Wherever a method is named below, the value is a machine-learned estimate of what it would give, not a calculation or measurement. Some random noise has been added.

When an interface holding 3.9e14 atoms/cm² of B between Pt(111) and B-ended ReB2(0001) (rhenium diboride structure) (remark: this method has passed no lab check, and failed one on pairs that react) is treated with ML-estimated r2SCAN+rVV10, the relaxed work of adhesion is about 2.4 J/m².
With the ML-estimated r2SCAN functional, the relaxed work of separation (cost per unit area of detaching the film, with the impurity on the more favourable face) for a layer of Pt(111) on a substrate of Al2O3(0001) (corundum structure) with 1/2 ML of B sandwiched between them (remark: not checked against measurements) works out to 1.71 J/m2.
What does ML-estimated r2SCAN+rVV10 give for the work of separation (relaxed, with the impurity staying on whichever surface gives the lower energy) of Ti(0001) deposited over an amount of Cl equivalent to 1/3 ML on Sr-ended SrHfO3(010) (orthorhombic perovskite structure) (remark: this method failed a lab check: a work of adhesion's change between two substrates)? 0.86 J/m².
Our ML-estimated r2SCAN+rVV10 estimate of the impurity-modified work of separation for Zn(0001) on C49-type TiSi2(001) with 1/4 ML of H trapped beneath the film (remark: this method has passed no lab check, and failed one on pairs that react) is about 1.1 J/m2.
For the interfacial work of separation of Al(111) on TaB(111) (CrB structure) with 1.4e15 atoms/cm² of B between them (remark: this method has passed no lab check, and failed one on pairs that react), ML-estimated r2SCAN+rVV10 yields 2.73 J/m².
